Machine-learning estimates, not calculations

{"formula": "monoclinic HfO2", "sg": "P21/c", "case": "first-neighbour pair formed by a single Ni interstitial and a single Hf vacancy", "xc": "ML-HSE06", "pair binding energy at total charge -4 [eV]": 2.06}
{"formula": "3C-SiC", "case": "extra, interstitial Na atom beside interstitial Cl", "xc": "ML-estimated HSE06", "remark": "shallow levels aren't counted", "+2/0 charge-state transition energy above the VBM [eV]": 1.58}